Surrogate-model predictions

{"formula": "polar orthorhombic HfO2", "case": "nitrogen at an oxygen site paired with a missing oxygen atom", "xc": "ML-predicted HSE06", "remark": "shallow levels aren't counted", "ε(0/-1) above the valence band maximum [eV]": 4.17}